Surrogate-model predictions for materials that may not exist:

With ML-DFT-r2SCAN, we obtain for trigonal Y2O2S (space group P-3m1) an estimated energy band gap of 3.4 eV. With ML-r2SCAN+rVV10 with HSE06 band edges, we obtain for BaF2 (110) (Fm-3m) covered by BaSe (100) (Fm-3m), fit 2 a VBM of BaSe relative to BaF2 of 4.8 eV. Calculations on triclinic AuCo4 (space group P-1) with ML-DFT-r2SCAN yield a bulk modulus B0 of 187 GPa. With ML-DFT-r2SCAN, we obtain for monoclinic Ga2NbTi (space group Pm) a formation energy of -0.5 eV atom⁻¹. Calculations on HfSe2 (0001) (P-3m1) covered by BaTiO3 (110) (P4mm) with ML-r2SCAN+rVV10 with HSE06 band edges yield a VBM of BaTiO3 relative to HfSe2 of -1.0 eV. Calculations on amorphous As66Sr34 oxide with ML-DFT-r2SCAN (remark: a learned potential made the glass) yield an estimated Eg (with band tails) of 3.4 eV. Calculations on a neutral vacant oxygen site (Vac_O) in monoclinic BaZrAs2O8 (space group C2/m) (under oxygen-rich conditions) with ML-DFT-PBEsol yield a defect formation enthalpy ΔHf of 2.2 eV. Calculations on the orthorhombic Hg2Sc5B8 (001) surface (space group Immm) with ML-DFT-r2SCAN yield a surface formation energy of 0.7 J/m2. With ML-r2SCAN+rVV10, we obtain for Sr4P2O (110) (I4/mmm) on Bi3Se4 (0001) (R-3m) (remark: this method failed a lab check) a separation work of 0.7 J/m2. Calculations on the interface of β-(Al0.25Ga0.75)2O3 with β-(Al0.625Ga0.375)2O3 grown on β-Ga2O3(001) with an ML model of a dielectric-dependent hybrid + spin-orbit coupling (remark: this method failed a lab check) yield a CBM of β-Al1.25Ga0.75O3 relative to β-Al0.5Ga1.5O3 of 0.7 eV. With ML-DFT-r2SCAN, we obtain for GePd3 (space group Pm-3m) a plasma frequency of 2.3 eV. Calculations on YMoN3 (space group P21/m) with ML-DFT-r2SCAN (remark: without LO-TO splitting) yield a highest Γ-point phonon frequency of 943 cm-1. Calculations on monoclinic RhNi5Te12 (space group C2/m) with ML-r2SCAN+rVV10 yield a plasma frequency of 3.1 eV. Calculations on orthorhombic AuCsSe (space group Pmma) with ML-r2SCAN and r2SCAN+rVV10 yield a low-frequency dielectric constant of 8. With ML-DFT-r2SCAN, we obtain for the tetragonal Ti3Ac2O9 (201) surface (space group P-4) an ionization energy of 6.1 eV. Calculations on Zr4In3Ga3Ag4 (space group P2) with ML-DFT-r2SCAN yield a formation energy of -0.3 eV atom⁻¹.